Estimated by a model fitted to DFT

We ran estimated r2SCAN+rVV10 on Ca (111)/TbMg (111) and found that its W$_{sep}$ is 1.3 J m-2.
When ZrAl$_3$ (001)/HfMo$_2$ (100) is calculated with estimated r2SCAN+rVV10, the W$_{sep}$ is 3.9 J m-2.
We ran estimated r2SCAN+rVV10 on Ag$_2$ZnSiS$_4$ (010)/FeSi$_2$ (110) and found that its W$_{sep}$ is 1.3 J m-2.
We ran estimated r2SCAN+rVV10 on TiSb$_2$ (110)/MoP (0001) and found that its W$_{sep}$ is 3.8 J m-2.
When LaCd (100)/TiIr$_3$ (111) is calculated with estimated r2SCAN+rVV10, the W$_{sep}$ is 3.5 J m-2.
We ran estimated r2SCAN+rVV10 on ThRh$_3$ (100)/ZnSe$_2$ (100) (remark: this method failed a lab check: work of separation) and found that its W$_{sep}$ is 3.2 J m-2.
When NbSe$_2$ (0001)/PtGe$_2$ (110) is calculated with estimated r2SCAN+rVV10, the W$_{sep}$ is 0.6 J m-2.
We ran estimated r2SCAN+rVV10 on Pm-3m YAg(110) on P21/m NbSe3(10-1) and found that its W$_{sep}$ is 2.2 J m-2.
We ran estimated r2SCAN+rVV10 on V$_6$Si$_5$ (011)/Ba$_2$ZnSb$_2$ (011) (remark: this method failed a lab check: work of separation) and found that its W$_{sep}$ is 1.6 J m-2.
We ran estimated r2SCAN+rVV10 on MnPt (001)/Al (100) and found that its W$_{sep}$ is 5 J m-2.
We ran estimated r2SCAN+rVV10 on Co$_2$MnSi (211)/Pd (110) and found that its W$_{sep}$ is 4.6 J m-2.
When Cu$_3$Al (021)/Ca$_3$VN$_3$ (010) is calculated with estimated r2SCAN+rVV10 (remark: this method failed a lab check: work of separation), the W$_{sep}$ is 1.4 J m-2.